A fitted model's guesses:

compound	method	remark	energy of formation (E$_{form}$) [eV/atom]
Ga$_{13}$Se$_{81}$Ta$_{6}$ glass	ML-r2SCAN+D3	a learned potential made the glass	-0.25
Ge$_{10}$S$_{74}$Sb$_{16}$ glass	ML-r2SCAN+D3	a learned potential made the glass	-0.12
amorphous Ge26Ga15Se59	ML-r2SCAN+D3	a learned potential made the glass	-0.33
As$_{37}$S$_{49}$Si$_{14}$ glass	ML-r2SCAN+D3	a learned potential made the glass	-0.26
Ga$_{0.49}$La$_{0.37}$Sc$_{0.14}$O$_{x}$N$_{y}$ glass (N/(N+O) = 0.22)	ML-r²SCAN	a learned potential made the glass	-2.50
Si$_{0.83}$La$_{0.17}$O$_{x}$N$_{y}$ glass (N/(N+O) = 0.4)	ML-r²SCAN	a learned potential made the glass	-2.24
amorphous Si40Al38Mg15Ti7 oxynitride with 23% N	ML-r²SCAN	a learned potential made the glass	-2.54
amorphous Y69Si23Sc8 oxide	ML-r²SCAN	a learned potential made the glass	-3.47
Ta$_{0.51}$Si$_{0.29}$Ti$_{0.15}$Sr$_{0.05}$O$_{2.205}$ glass	ML-r²SCAN	a learned potential made the glass	-2.95
amorphous Si81Ta11Sc8 oxynitride with 20% N	ML-r²SCAN	a learned potential made the glass	-2.52
Y$_{0.5}$Si$_{0.3}$Al$_{0.2}$O$_{1.65}$ glass	ML-r²SCAN	a learned potential made the glass	-3.42
Al$_{0.65}$La$_{0.19}$Ge$_{0.16}$O$_{1.58}$ glass	ML-r²SCAN	a learned potential made the glass	-3.09
Ga$_{20}$Ge$_{25}$S$_{6}$Se$_{49}$ glass	ML-r2SCAN+D3	a learned potential made the glass	-0.36
SrO-SiO2-Y2O3-Al2O3 glass (molar ratio 46.7:33.5:13.8:6)	ML-r²SCAN	a learned potential made the glass	-3.32
Ge$_{41}$Se$_{59}$ glass	ML-r2SCAN+D3	a learned potential made the glass	-0.17
Al$_{0.69}$Ti$_{0.31}$O$_{1.655}$ glass	ML-r²SCAN	a learned potential made the glass	-3.08
As$_{0.25}$Te$_{0.5}$Se$_{0.25}$ glass	ML-r2SCAN+D3	a learned potential made the glass	0.08
Si$_{0.53}$Sr$_{0.27}$Ta$_{0.2}$O$_{x}$N$_{y}$ glass (N/(N+O) = 0.35)	ML-r²SCAN	a learned potential made the glass	-2.34
amorphous Si45Al41Y14 oxynitride with 22% N	ML-r²SCAN	a learned potential made the glass	-2.66
Al$_{0.67}$Sr$_{0.29}$Si$_{0.04}$O$_{1.375}$ glass	ML-r²SCAN	a learned potential made the glass	-3.18
Al$_{0.53}$Ga$_{0.32}$Ta$_{0.15}$O$_{x}$N$_{y}$ glass (N/(N+O) = 0.1)	ML-r²SCAN	a learned potential made the glass	-2.64
amorphous Si56Al41Sc3 oxide	ML-r²SCAN	a learned potential made the glass	-3.00
amorphous Si70Al30 oxynitride with 13% N	ML-r²SCAN	a learned potential made the glass	-2.67
Si$_{0.5}$La$_{0.32}$Mg$_{0.18}$O$_{x}$N$_{y}$ glass (N/(N+O) = 0.34)	ML-r²SCAN	a learned potential made the glass	-2.54
Ga$_{17}$Ge$_{9}$Se$_{57}$Si$_{17}$ glass	ML-r2SCAN+D3	a learned potential made the glass	-0.38
Si$_{0.71}$Y$_{0.19}$La$_{0.1}$O$_{x}$N$_{y}$ glass (N/(N+O) = 0.09)	ML-r²SCAN	a learned potential made the glass	-2.97
Si$_{0.68}$La$_{0.32}$O$_{1.84}$ glass	ML-r²SCAN	a learned potential made the glass	-3.19
Si$_{0.84}$Al$_{0.13}$Sr$_{0.03}$O$_{1.905}$ glass	ML-r²SCAN	a learned potential made the glass	-2.95
As$_{26}$S$_{29}$Te$_{45}$ glass	ML-r2SCAN+D3	a learned potential made the glass	0.05
amorphous Ge37As6Se45Te12	ML-r2SCAN+D3	a learned potential made the glass	-0.09
Y2O3-SiO2-Al2O3 glass (molar ratio 33.1:46.2:20.8)	ML-r²SCAN	a learned potential made the glass	-3.37
Ge$_{14}$S$_{86}$ glass	ML-r2SCAN+D3	a learned potential made the glass	-0.07